Rough figures, taken from calculations and perturbed at random

* alpha-quartz SiO2 (space group P3_221), Li_i–C_O complex: approximate hybrid DFT (HSE06) ε(0/-1) − E_v 4.3 eV
* InGaZnO4 (space group P2/m), W_In–Mg_Zn complex, ordered arrangement of the alloy atoms: approximate hybrid DFT (HSE06) (remark: Mg_Zn–W_In(+3) may not be converged) ε(+3/+2) − E_v 2.09 eV
* monoclinic HfO2 (space group P2_1/c), Cu_i–N_O complex: approximate hybrid DFT (HSE06) (remark: the host may rearrange around N_O–Cu_i(-2)) ε(0/-2) − E_v 5.02 eV
* wurtzite AlN (space group P6_3mc), Ti_Al–Sc_Al complex: approximate hybrid DFT (HSE06) ε(+1/0) − E_v 3.49 eV
* CaF2 (space group Fm-3m), V_F–Na_Ca complex: approximate hybrid DFT (HSE06) ε(+1/0) − E_v 0.98 eV
* α-Al2O3 (space group R-3c), N_O–Cl_O complex: approximate hybrid DFT (HSE06) ε(+2/+1) − E_v 0.93 eV
* HfZrO4 (space group Pc), La on Hf's site next to W on Hf's site, an ordered alloy: approximate hybrid DFT (HSE06) (remark: some electrons of La_Hf–W_Hf(-4) may be the host's own) ε(-2/-4) − E_v 5.36 eV
* wurtzite ZnO (space group P63mc), S on O's site next to a vacancy of O: approximate hybrid DFT (HSE06) ε(+2/0) − E_v 1.43 eV
* monoclinic Ga2O3, Ti_Ga–Be_Ga complex: approximate hybrid DFT (HSE06) ε(+1/0) − E_v 0.83 eV
* diamond cubic Si, Zn_Si–Al_Si complex: approximate hybrid DFT (HSE06) ε(0/-1) − E_v 0.36 eV
* diamond-cubic Ge (space group Fd-3m), V_Ge–P_Ge complex: approximate hybrid DFT (HSE06) ε(0/-1) − E_v -0.02 eV
* 2H-MoS2, P_S–N_S complex: approximate hybrid DFT (HSE06) (remark: N_S–P_S(-2) has its parts in two layers) ε(0/-2) − E_v 0.3 eV
* cubic Y2O3, point defect V_O: approximate hybrid DFT (HSE06) (remark: at or just beyond a band edge in HSE06) ε(-1/-2) − E_v 5.27 eV
* CuAu-I ordered In0.5Ga0.5As, V_Ga–Si_In complex, ordered arrangement of the alloy atoms: approximate hybrid DFT (HSE06) (remark: Si_In–v_Ga(0) may not be converged; Si_In–v_Ga can rearrange into a lower defect) ε(0/-1) − E_v -0.06 eV
* rhombohedral LaAlO3 (space group R-3c), vacancy of O next to a vacancy of O: approximate hybrid DFT (HSE06) ε(+2/+1) − E_v 3.87 eV
* bixbyite In2O3, Si_In–Si_In complex: approximate hybrid DFT (HSE06) ε(+3/+2) − E_v 0.56 eV
* cubic InP (space group F-43m), V_P–Si_In complex: approximate hybrid DFT (HSE06) ε(+1/0) − E_v 0.88 eV
* wurtzite GaN (space group P63mc), Li on Ga's site next to Si on Ga's site: approximate hybrid DFT (HSE06) ε(+1/0) − E_v -0.1 eV
* C (space group Fd-3m), Si_C–Mg_C complex: approximate hybrid DFT (HSE06) ε(+1/0) − E_v -0.02 eV
* h-BN (space group P6_3/mmc), C_B–C_B complex: approximate hybrid DFT (HSE06) ε(+2/+1) − E_v 2.17 eV
* rutile SnO2, In_Sn–Ga_Sn complex: approximate hybrid DFT (HSE06) ε(-1/-2) − E_v 1.72 eV